Machine-learning estimates (not simulated directly):

Within ML-r²SCAN+rVV10, orthorhombic SrCO3(001) on top of hexagonal MnAs(10-10) (remark: this method failed a lab check) is found to have a work of separation of 0.36 J/m².
Within ML-r²SCAN+rVV10, trigonal SnS2(0001) on top of rhombohedral YOF(0001) (remark: this method failed a lab check) is found to have a work of separation of 0.26 J/m².
Within ML-r²SCAN+rVV10, cubic Co2MnSi(111) on top of cubic SnTe(100) (remark: this method failed a lab check) is found to have a work of separation of 2.44 J/m².
orthorhombic LaRh(010) on top of cubic KMnF3(100) was studied in ML-r²SCAN+rVV10 (remark: this method failed a lab check), where its work of separation equals 1.53 J/m².
tetragonal SrGa4(101) on top of SiO2(110) [I-42d] was studied in ML-r²SCAN+rVV10 (remark: this method failed a lab check), where its work of separation equals 1.87 J/m².
Within ML-r²SCAN+rVV10, Fm-3m NdS(100) on Fm-3m MgSe(100) (remark: this method failed a lab check) is found to have a work of separation of 0.65 J/m².
hexagonal MnTe(0001) on top of orthorhombic Rb2PtS2(001), fit 3 was studied in ML-r²SCAN+rVV10 (remark: this method failed a lab check), where its work of separation equals 0.35 J/m².
cubic BaSe(100) on top of cubic ZrN(100) was studied in ML-r²SCAN+rVV10 (remark: this method failed a lab check), where its work of separation equals 0.74 J/m².
Within ML-r²SCAN+rVV10, antiperovskite Na3OCl(110) on top of cubic LiCl(100), fit 2 (remark: this method failed a lab check) is found to have a work of separation of 0.32 J/m².
Within ML-r²SCAN+rVV10, pyrite-type PtAs2(110) on top of orthorhombic MoO3(100), fit 2 (remark: this method failed a lab check) is found to have a work of separation of 0.49 J/m².
Fm-3m Cu(110) on I4/mmm Sr4P2O(001) was studied in ML-r²SCAN+rVV10 (remark: this method failed a lab check), where its work of separation equals 1.45 J/m².
cubic KBr(100) on top of cubic CdF2(111) was studied in ML-r²SCAN+rVV10 (remark: this method failed a lab check), where its work of separation equals 0.38 J/m².
Within ML-r²SCAN+rVV10, P63/mcm Hf5Si3(10-10) on Cm AlGa3N4(010) [wurtzite (11-20)] (remark: this method failed a lab check) is found to have a work of separation of 3.17 J/m².
olivine-type BeAl2O4(100) on top of tetragonal InGaAs2(100) [zincblende (110)] was studied in ML-r²SCAN+rVV10 (remark: this method failed a lab check), where its work of separation equals 1.13 J/m².
Within ML-r²SCAN+rVV10, R-3m RbHoSe2(10-11) on P-3m1 Ba3MgNb2O9(11-20) (remark: this method failed a lab check) is found to have a work of separation of 0.74 J/m².
Within ML-r²SCAN+rVV10, cubic NaBr(110) on top of SiO2(001) [I-42d] (remark: this method failed a lab check) is found to have a work of separation of 1.13 J/m².
Within ML-r²SCAN+rVV10, rhombohedral NaInSe2(11-20) on top of cubic InP(100) (remark: this method failed a lab check) is found to have a work of separation of 0.89 J/m².
Within ML-r²SCAN+rVV10, half-Heusler LiAlSi(100) on top of cubic NaCl(100) (remark: this method failed a lab check) is found to have a work of separation of 0.37 J/m².
Within ML-r²SCAN+rVV10, Pnma GeSe(100) on Ia-3 Mg3P2(110) (remark: this method failed a lab check) is found to have a work of separation of 0.70 J/m².
Within ML-r²SCAN+rVV10, fcc Au(111) on top of rhombohedral Ca2PI(0001), fit 2 (remark: this method failed a lab check) is found to have a work of separation of 0.38 J/m².
P6422 TaSi2(10-10) on I4/mmm Bi2O2Te(103) was studied in ML-r²SCAN+rVV10 (remark: this method failed a lab check), where its work of separation equals 2.08 J/m².
Within ML-r²SCAN+rVV10, cubic NbN(100) on top of tetragonal SnO(001), fit 2 (remark: this method failed a lab check) is found to have a work of separation of 0.70 J/m².
Fm-3m NaCl(100) on I-4 Cu2ZnGeTe4(100), fit 2 was studied in ML-r²SCAN+rVV10 (remark: this method failed a lab check), where its work of separation equals 0.14 J/m².
orthorhombic Ag2SO4(011) on top of orthorhombic AgCuS(010) was studied in ML-r²SCAN+rVV10 (remark: this method failed a lab check), where its work of separation equals 0.75 J/m².
Within ML-r²SCAN+rVV10, rhombohedral RbYS2(11-20) on top of tetragonal AlInP2(100) [zincblende (110)] (remark: this method failed a lab check) is found to have a work of separation of 0.84 J/m².
Within ML-r²SCAN+rVV10, cubic BaO(100) on top of cuprite Cu2O(110) (remark: this method failed a lab check) is found to have a work of separation of 1.55 J/m².
cubic ZnS(111)A on top of orthorhombic KAs(001) was studied in ML-r²SCAN+rVV10 (remark: this method failed a lab check), where its work of separation equals 0.64 J/m².
Within ML-r²SCAN+rVV10, orthorhombic Nb3B4(001) on top of cubic PbTe(100) (remark: this method failed a lab check) is found to have a work of separation of 2.26 J/m².
hexagonal TiSe(10-10) on top of orthorhombic Ag3Sn(100) was studied in ML-r²SCAN+rVV10 (remark: this method failed a lab check), where its work of separation equals 1.03 J/m².
cubic BaTe(100) on top of tetragonal K2PtCl4(001) was studied in ML-r²SCAN+rVV10 (remark: this method failed a lab check), where its work of separation equals 0.23 J/m².
cubic KMgF3(100) on top of orthorhombic SiS2(010) was studied in ML-r²SCAN+rVV10 (remark: this method failed a lab check), where its work of separation equals 0.29 J/m².
trigonal BeF2(10-11) on top of tetragonal MgF2(100) was studied in ML-r²SCAN+rVV10 (remark: this method failed a lab check), where its work of separation equals 1.09 J/m².